# Properties predicted by machine learning (not calculations)

Formula & Functional & Remark & Work of separation (WoS) [J/m²] \\
\hline
WN(0001) (P$\bar{6}$m2)/Zr$_2$Ni(110) (I4/mcm) stack & ML-r²SCAN+rVV10 & this method failed a lab check & 6.05 \\
CdS(110) (F$\bar{4}$3m)/FeSi(100) (P2$_1$3) stack & ML-r²SCAN+rVV10 & this method failed a lab check & 1.41 \\
CsICl$_2$(01$\bar{1}$2) (R$\bar{3}$m)/RuSe$_2$(100) (Pa$\bar{3}$) stack & ML-r²SCAN+rVV10 & this method failed a lab check & 0.61 \\
Ca$_3$SiO(100) (Pnma)/Ba$_2$SnO$_4$(001) (I4/mmm) stack & ML-r²SCAN+rVV10 & this method failed a lab check & 0.85 \\
Pd$_4$S(001) (P$\bar{4}$2$_1$c)/Nb$_4$BC$_3$(0001) (P6$_3$/mmc) stack & ML-r²SCAN+rVV10 & this method failed a lab check & 4.69 \\
I41md NbAs(001) on R-3m Sr3P2O8(01-12) & ML-r²SCAN+rVV10 & this method failed a lab check & 1.09 \\
I-42d ZnGeP2(100) on Fd-3m LaNi2(100) & ML-r²SCAN+rVV10 & this method failed a lab check & 2.83 \\
HfGe$_2$(010) (Cmcm)/InGaAs$_2$(100) (P$\bar{4}$m2) [zincblende (110)] stack & ML-r²SCAN+rVV10 & this method failed a lab check & 1.65 \\
Fm-3m TaC(100) on C2221 Y3TaO7(110) & ML-r²SCAN+rVV10 & this method failed a lab check & 1.59 \\
Pt(110) (Fm$\bar{3}$m)/Lu$_2$O$_3$(100) (Ia$\bar{3}$) stack & ML-r²SCAN+rVV10 & this method failed a lab check & 1.99 \\
Li(100) (Im$\bar{3}$m)/As(0001) (R$\bar{3}$m) stack & ML-r²SCAN+rVV10 & this method failed a lab check & 1.30 \\
PtP$_2$(110) (Pa$\bar{3}$)/CaTi$_2$O$_4$(010) (Cmcm) stack & ML-r²SCAN+rVV10 & this method failed a lab check & 1.95 \\
Pd$_4$S(001) (P$\bar{4}$2$_1$c)/TaRuSb(100) (F$\bar{4}$3m) stack & ML-r²SCAN+rVV10 & this method failed a lab check & 3.72 \\
CdF$_2$(110) (Fm$\bar{3}$m)/InP(110) (F$\bar{4}$3m) stack & ML-r²SCAN+rVV10 & this method failed a lab check & 1.21 \\
Pnma Ru2Si(001) on I41/amd YVO4(100) & ML-r²SCAN+rVV10 & this method failed a lab check & 1.09 \\
P-1 HfZrO4(110) [baddeleyite (110)] on Fm-3m BaS(100) & ML-r²SCAN+rVV10 & this method failed a lab check & 0.91 \\